Machine-learning estimates for materials that may not exist.

We ran ML-r²SCAN with HSE06 band edges on an Y atom occupying a Ca lattice site in MgCaO2 (I41/amd) (in the growth that favours it most) (remark: further charges may be stable) and found that its formation energy (EF = Eg/2) is -1.3 eV.
When an O interstitial in ScVO4 (scandium vanadate) (I41/amd) (in the growth that favours it most) is calculated with ML-r²SCAN with HSE06 band edges (remark: further charges may be stable), the formation energy (EF = Eg/2) is 2.8 eV.
When interstitial B in Bi14Mo5O36 (C2) is calculated with an ML model of the study of a defect (r²SCAN, against HSE06's band edges, with one trapped carrier's self-interaction removed) (remark: further charges may be stable), the E_form (mid-gap Fermi level, growth conditions favoring the defect) is 0.4 eV.
We ran an ML model of the study of a defect (r²SCAN+rVV10, against HSE06's band edges) on F at an interstitial site in AgIn3As2Se2 (P-4m2) (remark: further charges may be stable) and found that its E_form (mid-gap Fermi level, growth conditions favoring the defect) is 0.9 eV.
We ran ML-r²SCAN+rVV10 with HSE06 band edges on Sn on Sb's site in SbAsTe3 (C2/m) (in the growth that favours it most) (remark: further charges may be stable) and found that its formation energy (EF = Eg/2) is 0.0 eV.
When a S-on-Ge antisite in Na2BeGeS4 (I-4) (in the growth that favours it most) is calculated with ML-r²SCAN with HSE06 band edges (remark: further charges may be stable), the formation energy (EF = Eg/2) is 2.3 eV.
When a Ti atom occupying an In lattice site in ordered In0.5Al0.5As (P-4m2) (in the growth that favours it most) is calculated with ML-r²SCAN+rVV10 with HSE06 band edges (remark: further charges may be stable), the formation energy (EF = Eg/2) is 1.6 eV.
We ran an ML model of the study of a defect (r²SCAN, against HSE06's band edges) on a Tm atom occupying a Mg lattice site in Ca2MgO3 (P-3m1) (remark: further charges may be stable) and found that its E_form (mid-gap Fermi level, growth conditions favoring the defect) is -1.3 eV.
When a P atom occupying a S lattice site in RbInS3 (P21/c) (in the growth that favours it most) is calculated with ML-r²SCAN with HSE06 band edges (remark: further charges may be stable), the formation energy (EF = Eg/2) is 1.7 eV.
We ran ML-r²SCAN with HSE06 band edges on Cu at an interstitial site in double perovskite calcium orthotellurate (in the growth that favours it most) (remark: further charges may be stable) and found that its formation energy (EF = Eg/2) is 3.0 eV.
We ran an ML model of the study of a defect (r²SCAN+rVV10, against HSE06's band edges) on a Ni atom occupying a Pt lattice site in PtO2 (platinum dioxide) (P-3m1) (remark: further charges may be stable) and found that its E_form (mid-gap Fermi level, growth conditions favoring the defect) is 1.3 eV.
When a Ni atom occupying a Zn lattice site in NaLiZnTe2 (P3m1) is calculated with an ML model of the study of a defect (r²SCAN, against HSE06's band edges, with one trapped carrier's self-interaction removed) (remark: further charges may be stable), the E_form (mid-gap Fermi level, growth conditions favoring the defect) is 0.7 eV.
We ran ML-r²SCAN+rVV10 with HSE06 band edges on a vanadium atom occupying a Cr lattice site in Au2CrF5 (C2/c) (in the growth that favours it most) (remark: further charges may be stable) and found that its formation energy (EF = Eg/2) is 0.7 eV.
When a Ni atom occupying a Fe lattice site in FeTe2 (iron ditelluride) (Pnnm) is calculated with an ML model of the study of a defect (r²SCAN, against HSE06's band edges) (remark: further charges may be stable), the E_form (mid-gap Fermi level, growth conditions favoring the defect) is 0.4 eV.
When an In-on-Cd antisite in AgCd2InS4 (I-42m) (in the growth that favours it most) is calculated with ML-r²SCAN with HSE06 band edges (remark: further charges may be stable), the formation energy (EF = Eg/2) is -0.1 eV.
When H at an interstitial site in MgGaON (Pca21) is calculated with an ML model of the study of a defect (r²SCAN, against HSE06's band edges) (remark: further charges may be stable), the E_form (mid-gap Fermi level, growth conditions favoring the defect) is 1.1 eV.
We ran ML-r²SCAN+rVV10 with HSE06 band edges on a Po atom occupying a S lattice site in Cu2HgSiTe3S (Cm) (in the growth that favours it most) (remark: further charges may be stable) and found that its formation energy (EF = Eg/2) is 0.5 eV.
When a Te atom occupying an O lattice site in ordered Ba0.75Ca0.25O (Cmmm) (in the growth that favours it most) is calculated with ML-r²SCAN with HSE06 band edges (remark: further charges may be stable), the formation energy (EF = Eg/2) is 2.4 eV.
We ran ML-r²SCAN with HSE06 band edges on an O-on-Hf antisite in Pd2HfO6 (P-3m1) (in the growth that favours it most) (remark: further charges may be stable) and found that its formation energy (EF = Eg/2) is 5.1 eV.
When C on P's site in AlP (F-43m) (in the growth that favours it most) is calculated with ML-r²SCAN with HSE06 band edges (remark: further charges may be stable), the formation energy (EF = Eg/2) is 1.2 eV.
We ran ML-r²SCAN with HSE06 band edges on a F atom occupying an O lattice site in CaAl2O4 (monocalcium aluminate) (P21/m) (in the growth that favours it most) (remark: further charges may be stable) and found that its formation energy (EF = Eg/2) is 0.2 eV.
When Al on Zn's site in CdZn3Se4 (P-4m2) (in the growth that favours it most) is calculated with ML-r²SCAN+rVV10 with HSE06 band edges (remark: further charges may be stable), the formation energy (EF = Eg/2) is -0.3 eV.
When Ca on Sr's site in SrHgO2 (R-3m) is calculated with an ML model of the study of a defect (r²SCAN, against HSE06's band edges, with one trapped carrier's self-interaction removed) (remark: further charges may be stable), the E_form (mid-gap Fermi level, growth conditions favoring the defect) is 0.2 eV.
When a Pt-on-Sm antisite in RaSm2PtO5 (Pna21) (in the growth that favours it most) is calculated with ML-r²SCAN with HSE06 band edges (remark: further charges may be stable), the formation energy (EF = Eg/2) is 1.4 eV.